Predictions of a model fitted to DFT for materials that may not exist (not first-principles results):

W(110) on BaO-ended BaZrO3(001) (cubic perovskite structure) | ML-r²SCAN+rVV10 (remark: this method failed a lab check) | interfacial cleavage energy: 1.01 J m⁻²
Au(111) on ZrSi(111) (FeB structure) | ML-r²SCAN+rVV10 (remark: this method failed a lab check) | interfacial cleavage energy: 2.58 J m⁻²
Ta(110)/TaB(111) | ML-r²SCAN+rVV10 (remark: this method failed a lab check) | interfacial cleavage energy: 5.16 J m⁻²
Ir(111)/VC(001) | ML-r²SCAN+rVV10 (remark: this method failed a lab check) | interfacial cleavage energy: 3.33 J m⁻²
TiN(001) on ThO2(110) (fluorite structure) | ML-r²SCAN+rVV10 (remark: this method failed a lab check) | interfacial cleavage energy: 1.09 J m⁻²
Zn(0001) on LaAlO3(11−20) (rhombohedral perovskite structure) | ML-r²SCAN+rVV10 (remark: this method failed a lab check) | interfacial cleavage energy: 0.76 J m⁻²
NiAl(110)/K-terminated KMgF3(001) | ML-r²SCAN+rVV10 (remark: this method failed a lab check) | interfacial cleavage energy: 0.35 J m⁻²
Pd(111)/Mo2N(101) | ML-r²SCAN+rVV10 (remark: this method failed a lab check) | interfacial cleavage energy: 3.55 J m⁻²
Cd(0001)/MoSi-terminated Mo3Si(001) | ML-r²SCAN+rVV10 (remark: this method failed a lab check) | interfacial cleavage energy: 2.11 J m⁻²
TiN(001)/Al2SiO5(001) | ML-r²SCAN+rVV10 (remark: this method failed a lab check) | interfacial cleavage energy: 1.13 J m⁻²
Cu3Au(111) on Al-ended Ti3AlC2(0001) (312 MAX structure) | ML-r²SCAN+rVV10 (remark: this method failed a lab check) | interfacial cleavage energy: 3.10 J m⁻²
Sn(100)/InTaO4(−111) | ML-r²SCAN+rVV10 (remark: this method failed a lab check) | interfacial cleavage energy: 0.64 J m⁻²
Os(0001)/Sr2TiO4(001) | ML-r²SCAN+rVV10 (remark: this method failed a lab check) | interfacial cleavage energy: 1.00 J m⁻²
Ag(001)/NaCl(110) | ML-r²SCAN+rVV10 (remark: this method failed a lab check) | interfacial cleavage energy: 0.46 J m⁻²
TiN(001)/MgWO4(010) | ML-r²SCAN+rVV10 (remark: this method failed a lab check) | interfacial cleavage energy: 0.81 J m⁻²
Cd(0001) on SiO2(111) (α-cristobalite structure) | ML-r²SCAN+rVV10 (remark: this method failed a lab check) | interfacial cleavage energy: 0.45 J m⁻²